A fitted model's guesses.

Task: estimate the ML-DFT-r2SCAN result for Mg₆AlN₅ [P6₃/mcm].
Answer: optical refractive index 2.1

Task: estimate the ML-r²SCAN and r²SCAN+rVV10 result for K12SbAs3O4 [P1].
Answer: optical refractive index 2.1

Q: What does ML-DFT-HSE06 give for RbCaPO₄ [P2₁/m]?
A: The optical refractive index is 1.56.

Task: estimate the ML-DFT-HSE06 result for YAgMgTe3 [P21/m].
Answer: optical refractive index 3.0

Q: What does ML-DFT-HSE06 give for GeScO₃ [P2₁/c]?
A: The optical refractive index is 1.9.

Q: What does ML-DFT-r2SCAN give for Sr10(PO4)6S [P-3]?
A: The optical refractive index is 1.7.

Q: What does ML-DFT-HSE06 give for NaLi₃Pu₄W₈O₃₂ [I4̄]?
A: The optical refractive index is 2.0.

Q: What does ML-DFT-HSE06 give for YLiSe2 [P212121]?
A: The optical refractive index is 2.4.

Task: estimate the ML-r²SCAN, of the electrons alone, at long wavelengths result for ordered Mg₀.₇₅Cd₀.₂₅O [Pm3̄m].
Answer: optical refractive index 1.9

Q: What does ML-DFT-HSE06 give for Na₂NbF₆ [P3̄m1]?
A: The optical refractive index is 1.45.

Q: What does ML-DFT-HSE06 give for MgZrSnO₄ [Pc]?
A: The optical refractive index is 2.2.

Task: estimate the ML-DFT-HSE06 result for Sr₃CaI₄Cl₄ [C2/m].
Answer: optical refractive index 1.8